Estimates, from a fitted model

# ML-estimated bulk modulus K [gigapascals]; ML-estimated coefficient of linear thermal expansion [×10⁻⁶ K⁻¹]; ML-estimated formation enthalpy [eV/atom]; ML-estimated Debye temperature θ_D [kelvin]; ML-estimated thermal conductivity κ [W/(m K)]
HoAg2O2F | 90 12 -2.10 227 1.3
Sn2Yb3KF18 | 38 15 -3.53 285 1.9
BaTiZr3O9 (P-6c2, no. 188) | 130 5.2 -3.59 477 1.7
Be2KF5 | 25 26 -3.50 374 2.9
Li2Zr3Ga2As6O25 | 90 5.3 -2.20 435 2.6
BIr3 (R-3m, no. 166) | 340 6.7 -0.18 293 19
Mn1.944Re0.486Fe0.47Ca0.12Al1.98Si3O12 | 180 5.1 -2.86 665 4.4
Ge3Mg | 60 15 -0.05 315 17
NaAl0.83Fe0.17Si2O6 | 130 7.9 -3.04 716 5.6
Ta0.84W0.16 | 210 6.6 -0.03 274 43
Co3K2H2S3O12F4 (Cmc2_1, no. 36) | 40 18 -1.82 372 1.8
CdCsF4 | 33 21 -2.38 210 1.4
HgS0.19Se0.81 | 55 8 -0.22 146 0.67
NiKS2 | 28 24 -0.79 246 2.9
K2SCl6 | 17 39 -1.14 202 1.0
ScB | 130 8 -0.80 707 46